# ML estimates for materials that may not exist (not simulated directly)

Within ML-r2SCAN with HSE06 band edges, YNi on SiGe(110) (remark: this method failed a lab check) is found to have a ΦBn of 0.60 eV.

Pt3In on H-terminated diamond(110) was studied in ML-r2SCAN with HSE06 band edges (remark: this method failed a lab check), where its ΦBn equals 4.89 eV.